Surrogate-model predictions

crystal, theory, remark, work of separation [J/m²]
hexagonal ZnO (112̄0) on a tetragonal XeF₂ (101) substrate, estimated r2SCAN+rVV10, -, 0.53
A15 Nb₃Au (111) on a hexagonal CaAgP (101̄0) substrate, estimated r2SCAN+rVV10, this method failed a lab check: work of separation, 2.97
cubic Ir₃Ge₇ (110) on a cubic YbHg (110) substrate, estimated r2SCAN+rVV10, -, 2.41
D03 LaMg₃ (110) on a rhombohedral Al₂O₃ (011̄2) substrate, estimated r2SCAN+rVV10, this method failed a lab check: work of separation, 1.3
B2 TbMg (110) on a tetragonal Na₂HgO₂ (110) substrate, estimated r2SCAN+rVV10, this method failed a lab check: work of separation, 2.28
orthorhombic Pt₂Ge₃ (100) on a trigonal Ac₂O₃ (0001) substrate, estimated r2SCAN+rVV10, this method failed a lab check: work of separation, 1.22
RuAl (110)/Sb₂O₃ (100) (valentinite type), estimated r2SCAN+rVV10, this method failed a lab check: a work of adhesion's change between two substrates, 0.81
Re (0001)/CaWO₄ (112) (scheelite type), estimated r2SCAN+rVV10, this method failed a lab check: a work of adhesion's change between two substrates, 0.93
orthorhombic NiGe (011) on a cubic LiCl (100) substrate, estimated r2SCAN+rVV10, this method failed a lab check: work of separation, 0.27
cubic LaH₂ (110) on a L10 MnPt (110) substrate, estimated r2SCAN+rVV10, -, 2.15
I4/m Nb5Se4(100) on I4/mcm Nb5Si3(100), estimated r2SCAN+rVV10, -, 1.98
tetragonal CoPt (100) on a cubic ZrOS (100) substrate, estimated r2SCAN+rVV10, this method failed a lab check: work of separation, 2.29